Surrogate-model predictions

{"formula": "m-ZrO₂", "case": "complex formed by zirconium-site tin and fluorine at an interstitial site (Sn_Zr–Fᵢ)", "xc": "surrogate HSE06", "E_bind (energy cost of separating the pair) for (Sn_Zr–Fᵢ) (q = 0) from Sn_Zr (q = 0) + Fᵢ (q = 0) [eV]": 0.06}